These calculated values have been blurred a little, so none is exact

approximate HSE06 run on Hf0.5Zr0.5O2 in hafnia's polar orthorhombic form, with Hf and Zr in alternate (001) planes, C on O's site next to a vacancy of O finished: transition level below conduction band (+3/+2) = 2.58 eV
approximate r2SCAN run on MoS2, W interstitial with charge 0, bulk 2H, unpaired electrons: 2 (remark: r2SCAN's barrier changed by +0.12 eV from the smaller supercell to the larger, so it may not be converged in the cell's size; In r2SCAN a form with the displaced host atom further from the guest, or the host further rearranged, lies up to 0.1 eV below the lowest compact form) finished: migration enthalpy (within the (0 0 1) plane) = 0.86 eV
approximate r2SCAN run on BN, diffusing C interstitials [0], zinc-blende finished: energy barrier for diffusion (excluding formation) (in all three dimensions) = 1.83 eV
approximate HSE06 run on zinc-blende InP, N on P's site next to a vacancy of In (remark: the host may rearrange around N_P–v_In(+5); N_P–v_In(+3) can rearrange into a lower defect; the host may rearrange around N_P–v_In(+3); N_P–v_In can rearrange into a lower defect; at or just beyond a band edge in HSE06) finished: transition level above valence band (+5/+3) = 0.18 eV
approximate HSE06 run on 2H-WS2 [P63/mmc], O_S substitution beside Cl in place of one S atom finished: binding energy (positive if they attract) (between neutral defects) = 0.08 eV
approximate HSE06 run on c-In2O3, substitutional N on the O site as a nearest neighbour of one Ga atom in place of a host In atom finished: transition level above valence band (+2/+1) = 1.86 eV
approximate HSE06 run on hexagonal La2O3 [P-3m1], Al_La substitutional defect directly beside the Ge_La substitutional defect finished: ε(-1/-3) referenced to the valence band edge = 4.56 eV
approximate HSE06 run on InGaZnO4 [P2/m], Sn substituting for In paired with Sn in place of one In atom, an ordered alloy finished: E_B (neutral) = -0.05 eV